Surrogate-model predictions

We ran estimated r²SCAN on S migration by the interstitial mechanism in SiC (P63mc) (4H, charge -2) and found that its migration barrier is 1.57 eV.
We ran ML-estimated r²SCAN on arsenic hopping between interstitial positions in polar orthorhombic hafnium dioxide (No. 29) (net charge 0) and found that its migration barrier is 1.15 eV.
We ran ML-r²SCAN on iron hopping between interstitial positions in bixbyite scandium(III) oxide (No. 206) (singly positive) and found that its migration barrier is 1.08 eV.
When tungsten hopping between interstitial positions in tetragonal stannous oxide (No. 129) (net charge +6) is calculated with ML-predicted HSE06, the migration barrier is 1.59 eV.
We ran ML-r²SCAN on chromium hopping between interstitial positions in InP (indium(III) phosphide) (triply positive) and found that its migration barrier is 1.49 eV.
When Hf migration by the interstitial mechanism in ZnTe (F-43m) (zinc-blende, charge +3) is calculated with ML-predicted HSE06, the migration barrier is 1.74 eV.
We ran ML-predicted r²SCAN on cobalt hopping between interstitial positions in Si (silicon) (singly negative) and found that its migration barrier is 0.32 eV.
When migration of the Te_O–v_O pair in zircon-type hafnium orthosilicate (No. 141) (net charge 0) is calculated with ML-predicted HSE06, the migration barrier is 4.55 eV.
When migration of the C_O–v_O pair in hexagonal lanthanum(III) oxide (No. 164) (doubly negative) is calculated with ML-estimated r²SCAN, the migration barrier is 2.16 eV.
When migration of the C_O–v_O pair in monoclinic zirconium oxide (No. 14) (doubly positive) is calculated with ML-r²SCAN, the migration barrier is 2.16 eV.
When nitrogen hopping between interstitial positions in rhombohedral lanthanum aluminum oxide (No. 167) (triply negative) is calculated with ML-HSE06, the migration barrier is 1.7 eV.
When manganese hopping between interstitial positions in AlN (aluminum nitride) (triply positive) is calculated with surrogate HSE06, the migration barrier is 2.15 eV.
When helium hopping between interstitial positions in Au (gold) is calculated with ML-r²SCAN, the migration barrier is 0.18 eV.
We ran ML-predicted r²SCAN on migration of the Sb_C–v_C pair in diamond-cubic carbon (No. 227) (singly positive) and found that its migration barrier is 10.24 eV.
When iron hopping between interstitial positions in α-quartz silicon dioxide (No. 154) (triply positive) is calculated with ML-estimated HSE06, the migration barrier is 0.22 eV.
We ran ML-HSE06 on manganese hopping between interstitial positions in rutile stannic oxide (No. 136) (singly positive) and found that its migration barrier is 0.44 eV.
We ran estimated r²SCAN on Mo migration by the interstitial mechanism in In2O3 (Ia-3) (bixbyite, charge +1) and found that its migration barrier is 1.39 eV.
When platinum hopping between interstitial positions in ordered zinc-blende In0.5Ga0.5As (No. 115) (net charge 0) is calculated with ML-r²SCAN, the migration barrier is 0.5 eV.
When migration of the N_Te–v_Te pair in CdTe (cadmium telluride) (net charge 0) is calculated with ML-estimated HSE06, the migration barrier is 1.8 eV.
When N migration by the interstitial mechanism in Nb (Im-3m) (bcc) is calculated with surrogate r²SCAN, the migration barrier is 1.25 eV.
When Ru migration by the interstitial mechanism in LiTaO3 (R3c) (rhombohedral, charge +4) is calculated with ML-estimated r²SCAN, the migration barrier is 2.83 eV.
We ran estimated HSE06 on barium hopping between interstitial positions in θ-aluminium oxide (No. 12) (doubly positive) and found that its migration barrier is 1.28 eV.
We ran ML-r²SCAN on copper hopping between interstitial positions in MgO (magnesia) (doubly positive) and found that its migration barrier is 0.66 eV.
When Zr migration by the interstitial mechanism in WS2 (P63/mmc) (bulk 2H, charge 0) is calculated with ML-estimated r²SCAN, the migration barrier is 1.62 eV.